Calculated results with some random noise added

polar orthorhombic hafnium(IV) oxide [Pca2₁], strontium–aluminum defect pair (SrHf–AlHf) by approximate DFT-HSE06 (remark: the host may rearrange around Al_Hf–Sr_Hf(0); the host may rearrange around Al_Hf–Sr_Hf(-1)) -> transition level below conduction band (0/-1) 5.18 eV
indium gallium zinc oxide [P2/m], zinc–nitrogen defect pair (ZnGa–NO), ordered alloy phase by approximate DFT-HSE06 -> binding energy (positive if they attract) (between neutral defects) 0.68 eV
wurtzite aluminium nitride, nitrogen–aluminum divacancy (VN–VAl) by approximate DFT-HSE06 -> transition level above valence band (-1/-2) 2.88 eV
lanthanum aluminium oxide [R3̄c], diffusion of interstitial manganese, rhombohedral, +2 charge state, unpaired electrons: 3 by approximate DFT-r2SCAN -> migration barrier (in all three dimensions) 2.61 eV
gallium monophosphide [F4̄3m], diffusion of interstitial magnesium, zinc-blende, +2 charge state by approximate DFT-r2SCAN -> migration barrier (in all three dimensions) 0.88 eV
zinc-blende InP [F-43m], S on P's site next to a vacancy of P by approximate DFT-HSE06 (remark: at or just beyond a band edge in HSE06) -> transition level above valence band (+4/+2) -0.7 eV
4H-carborundum, oxygen–fluorine defect pair (Oᵢ–F(C)) by approximate DFT-HSE06 -> binding energy (positive if they attract) (F_C(+1) + O_i(0) → F_C–O_i(+1)) 5.27 eV
wolfram [Im3̄m], diffusion of interstitial nitrogen, bcc by approximate DFT-r2SCAN -> migration barrier (in all three dimensions) 0.36 eV